These calculated values have been blurred a little, so none is exact.

Evaluating the Gibbs energy of GB segregation for molybdenum in silver at 850 K with approximate r²SCAN gives about 0.0 eV.
For Si on the Al site adjacent to Sc on the Al site in wurtzite AlN (P63mc), the charge-state transition level (1+/0) under the CBM expected from approximate HSE is 0.8 eV.
Question: For Cr(110)/monolayer BiOI, what is the work of separation without relaxation in approximate r2SCAN+rVV10? Answer: about 0.9 J m-2.
Approximate r²SCAN predicts the lowest energy found at a separation of 3.85 Å relative to the nearest-neighbor pair (charge state +1) for Ti on Al's site next to Y on Al's site in α-Al2O3 (R-3c) to be about 0.3 eV.
The predicted ΔE_seg (GaP bulk → interface) for Br_i at the GaP/Si(001) heterointerface (0.84×10¹⁴ per cm²), using approximate r²SCAN, is about -0.29 eV.
The metastable charge-state transition level (1+/0) referenced to the VBM obtained with approximate r²SCAN for a missing As atom adjacent to Si on the Al site in zinc-blende AlAs (F-43m) (remark: Si_Al–v_As can rearrange into a lower defect) is about 0.67 eV.
Estimated conduction band offset ΔEc (positive if lower in the substrate) for I-42m Ag2ZnSnS4(001) on Pnma LaScO3(100) (approximate r2SCAN+rVV10 with HSE06 band edges): about -2.45 eV.
Our approximate r²SCAN estimate of the ΔEm for 3D migration for vacancy-mediated Co diffusion on the Ti sublattice in hcp Ti (P63/mmc) (remark: The search reached its limit of time before it had tried every likely hop, so a lower path is likelier than usual) is 0.89 eV.
The approximate r²SCAN data give the lowest energy found at a separation of 3.85 Å relative to the nearest-neighbor pair (charge state -1) for Zn on the Al site adjacent to La on the Al site in alpha-Al2O3 as about 0.07 eV.
The approximate r2SCAN (VASP, unrelaxed) data give the ΔSBH for electrons for Sb for Si in plane 1 (site 2, with 1 Ti and 4 Si as neighbours) at a contact of amorphous Ti0.50Si0.50 on Si, wide sample 9 as about 0.01 eV.
The approximate PBE0 prediction for the Eb (energy cost of separating the pair) for v_Al³⁻ + v_O¹⁺ ⇌ (v_Al-v_O)²⁻ of an oxygen–aluminum divacancy in alpha-Al2O3 (R-3c) (remark: v_Al can rearrange into a lower defect) is about 1.27 eV.
